# Predictions of a model fitted to DFT for known or invented materials (not first-principles results)

Calculations on the SrSnO3/KTaO3 heterojunction on a (001) LaInO3 substrate with an ML model of a dielectric-dependent hybrid + SOC (remark: this method failed a lab check) yield a hole barrier from the first layer into the second of -0.5 eV.

With an ML model of a dielectric-dependent hybrid + SOC, we obtain for the BaTiO3/PbTiO3 heterojunction on a (001) SrSn0.5Ti0.5O3 substrate (remark: this method failed a lab check) a hole barrier from the first layer into the second of -0.9 eV.

With an ML model of a dielectric-dependent hybrid + SOC, we obtain for the SrZr0.25Ge0.75O3/NaSbO3 heterojunction on a (001) LaAlO3 substrate (remark: this method failed a lab check) a hole barrier from the first layer into the second of 0.9 eV.

With an ML model of a dielectric-dependent hybrid + SOC, we obtain for the β-(Al0.375Ga0.625)2O3/β-Al0.75In0.5Ga0.75O3 heterojunction on a (010) β-Al1.25Ga0.75O3 substrate (remark: this method failed a lab check) a hole barrier from the first layer into the second of -0.1 eV.

Calculations on the Ca0.5Pb0.5Zr0.5Sn0.5O3/K0.5Ag0.5TaO3 heterojunction on a (001) BaZr0.25Ti0.75O3 substrate with an ML model of a dielectric-dependent hybrid + SOC (remark: this method failed a lab check) yield a hole barrier from the first layer into the second of 0.6 eV.

With an ML model of a dielectric-dependent hybrid + SOC, we obtain for the β-AlGaO3/β-Al0.75In0.5Ga0.75O3 heterojunction on a (−201) β-Ga2O3 substrate (remark: this method failed a lab check) a hole barrier from the first layer into the second of -0.5 eV.

Calculations on the YAl0.5Sc0.5O3/NaSbO3 heterojunction on a (001) GdScO3 substrate with an ML model of a dielectric-dependent hybrid + SOC (remark: this method failed a lab check) yield a hole barrier from the first layer into the second of 0.6 eV.

Calculations on the NaSbO3/Ba0.5Pb0.5TiO3 heterojunction on a (001) SrSnO3 substrate with an ML model of a dielectric-dependent hybrid + SOC (remark: this method failed a lab check) yield a hole barrier from the first layer into the second of -1.3 eV.

Calculations on the PbZr0.25Sn0.75O3/LaAl0.5Sc0.5O3 heterojunction on a (001) PrScO3 substrate with an ML model of a dielectric-dependent hybrid + SOC (remark: this method failed a lab check) yield a hole barrier from the first layer into the second of 0.6 eV.

Calculations on the β-(Al0.75In0.25)2O3/β-(Al0.375Ga0.625)2O3 heterojunction on a (−201) β-In0.5Ga1.5O3 substrate with an ML model of a dielectric-dependent hybrid + SOC (remark: this method failed a lab check) yield a hole barrier from the first layer into the second of -0.1 eV.

Calculations on the β-Al0.75In0.25GaO3/β-Al0.5In0.25Ga1.25O3 heterojunction on a (001) β-Ga2O3 substrate with an ML model of a dielectric-dependent hybrid + SOC (remark: this method failed a lab check) yield a hole barrier from the first layer into the second of -0.1 eV.

Calculations on the β-Al1.25In0.5Ga0.25O3/β-Al0.5In0.5GaO3 heterojunction on a (010) β-Al0.25In0.5Ga1.25O3 substrate with an ML model of a dielectric-dependent hybrid + SOC (remark: this method failed a lab check) yield a hole barrier from the first layer into the second of -0.3 eV.

Calculations on the CaHfO3/Ca0.5Pb0.5Hf0.5Ti0.5O3 heterojunction on a (001) KTaO3 substrate with an ML model of a dielectric-dependent hybrid + SOC (remark: this method failed a lab check) yield a hole barrier from the first layer into the second of -1.6 eV.

Calculations on the La0.5Y0.5InO3/PbSnO3 heterojunction on a (001) SrTiO3 substrate with an ML model of a dielectric-dependent hybrid + SOC (remark: this method failed a lab check) yield a hole barrier from the first layer into the second of -0.3 eV.

Calculations on the β-(Al0.25Ga0.75)2O3/β-Al1.25In0.25Ga0.5O3 heterojunction on a (010) β-Sc2O3 substrate with an ML model of a dielectric-dependent hybrid + SOC (remark: this method failed a lab check) yield a hole barrier from the first layer into the second of 0.2 eV.

With an ML model of a dielectric-dependent hybrid + SOC, we obtain for NaTaO3/Ba0.5Pb0.5ZrO3 on La0.5Y0.5ScO3(001) (remark: this method failed a lab check) a hole barrier from the first layer into the second of -0.7 eV.